# Output of a DFT surrogate for materials that may not exist

Crystal	Method	n-type Schottky barrier [eV]
niobium (110) coating on Ca-terminated calcium titanate (010)	ML-r2SCAN+rVV10 with HSE06 band edges	0.20